Surrogate-model predictions

A Li_Si-V_O pair in low quartz (SiO2) was studied in estimated HSE06 hybrid DFT, where its binding energy of the complex (positive if bound) for Li_Si′ + V_O^× → (Li_Si-V_O)′ equals 4.65 eV.

A Sr_Al-H_i pair in w-AlN was studied in estimated HSE06 hybrid DFT, where its binding energy of the complex (positive if bound) for Sr_Al^× + H_i^• → (Sr_Al-H_i)^• equals 1.14 eV.